At the ML-r2SCAN shifted to the HSE06 gap level, Mo3TiRb2O12 (R-3m, #166) shows an ordinary refractive index at 589 nm of 2.32.
At the ML-r2SCAN+rVV10 shifted to the HSE06 gap level, CuHf2InTe4 (I-42m) shows an ordinary refractive index at 589 nm of 4.06.
According to ML-r2SCAN shifted to the HSE06 gap, CaTi2As2Ru2O14 (P-3) has an ordinary refractive index at 589 nm of 2.61.
According to ML-r2SCAN shifted to the HSE06 gap, Cd2TlSbO6 (R3, #146) has an ordinary refractive index at 589 nm of 2.33.
At the ML-r2SCAN shifted to the HSE06 gap level, PbCe2NiS5 (I4/mcm) shows an ordinary refractive index at 589 nm of 3.47.
At the ML-r2SCAN+rVV10 shifted to the HSE06 gap level, RbTlHgCl6 (P312) shows an ordinary refractive index at 589 nm of 1.84.
At the ML-r2SCAN+U shifted to the HSE06 gap level, FeNa3F6 (I4/mmm, #139) shows an ordinary refractive index at 589 nm of 1.42.
At the ML-r2SCAN+rVV10 shifted to the HSE06 gap level, HgGa2In4Zn2Se6S6 (P-42m, #111) shows an ordinary refractive index at 589 nm of 2.76.
According to ML-r2SCAN shifted to the HSE06 gap, NaAg2RhF6 (R-3) has an ordinary refractive index at 589 nm of 1.71.
According to ML-r2SCAN+rVV10 shifted to the HSE06 gap, HfTl2Cl5F (I4mm, #107) has an ordinary refractive index at 589 nm of 1.98.
According to ML-r2SCAN shifted to the HSE06 gap, NiLa2SrSe5 (I4/mcm, #140) has an ordinary refractive index at 589 nm of 3.19.
According to ML-r2SCAN shifted to the HSE06 gap, Bi5Al4Gd3Ba4O30 (R-3, #148) has an ordinary refractive index at 589 nm of 2.20.
According to ML-r2SCAN+rVV10 shifted to the HSE06 gap, ZnYCsCl6 (P312, #149) has an ordinary refractive index at 589 nm of 1.69.
According to ML-r2SCAN shifted to the HSE06 gap, CaBePF (P4/nmm) has an ordinary refractive index at 589 nm of 2.78.
At the ML-r2SCAN shifted to the HSE06 gap level, BaCe2ZnS5 (I4/mcm) shows an ordinary refractive index at 589 nm of 2.50.
According to ML-r2SCAN shifted to the HSE06 gap, InSiSbO6 (P4_2nm, #102) has an ordinary refractive index at 589 nm of 1.92.
According to ML-r2SCAN shifted to the HSE06 gap, Fr2LiFe3F12 (R-3m) has an ordinary refractive index at 589 nm of 1.56.
At the ML-r2SCAN shifted to the HSE06 gap level, RuSb3P6O24 (R3, #146) shows an ordinary refractive index at 589 nm of 1.74.
According to ML-r2SCAN shifted to the HSE06 gap, BeCN2 (I-42d, #122) has an ordinary refractive index at 589 nm of 1.71.
At the ML-r2SCAN+rVV10 shifted to the HSE06 gap level, InTlK2Te4 (I-42m, #121) shows an ordinary refractive index at 589 nm of 3.50.
At the ML-r2SCAN shifted to the HSE06 gap level, Au2CaF8 (I-4, #82) shows an ordinary refractive index at 589 nm of 1.66.
According to ML-r2SCAN shifted to the HSE06 gap, Mg2N2S (P-3m1) has an ordinary refractive index at 589 nm of 2.27.
According to ML-r2SCAN+rVV10 shifted to the HSE06 gap, NdRbSe2 (R-3m, #166) has an ordinary refractive index at 589 nm of 2.49.
According to ML-r2SCAN+U shifted to the HSE06 gap, Ni2Mo3O8 (P63mc) has an ordinary refractive index at 589 nm of 2.84.
At the ML-r2SCAN shifted to the HSE06 gap + SOC level, InGa3Sb4 (P-421m) shows an ordinary refractive index at 589 nm of 4.59.
According to ML-r2SCAN shifted to the HSE06 gap + SOC, Sb2SSe2 (R3m, #160) has an ordinary refractive index at 589 nm of 5.16.
According to ML-r2SCAN+rVV10 shifted to the HSE06 gap, AgRb2Cl4 (P4/mmm, #123) has an ordinary refractive index at 589 nm of 1.87.
According to ML-r2SCAN shifted to the HSE06 gap, ThPa2O7 (R3, #146) has an ordinary refractive index at 589 nm of 2.20.
According to ML-r2SCAN+rVV10 shifted to the HSE06 gap, NpKSe2 (R-3m, #166) has an ordinary refractive index at 589 nm of 3.02.
According to ML-r2SCAN shifted to the HSE06 gap, PdK2Si5S12 (P4/nbm, #125) has an ordinary refractive index at 589 nm of 2.11.
According to ML-r2SCAN+rVV10 shifted to the HSE06 gap, SnMn2F6 (P-31m, #162) has an ordinary refractive index at 589 nm of 1.68.
At the ML-r2SCAN shifted to the HSE06 gap level, LaHS (P63/mcm) shows an ordinary refractive index at 589 nm of 2.63.